ZnSe0.875Te0.125/AlAs0.125P0.875 on Ge(110); ML-HSE06 with spin–orbit coupling; estimated band gap of ZnSe₀.₈₇₅Te₀.₁₂₅ 2.07 eV
In0.75Ga0.25As/GaAs0.5Sb0.5 on InP(001); ML-HSE06 with spin–orbit coupling; estimated band gap of In₀.₇₅Ga₀.₂₅As 0.443 eV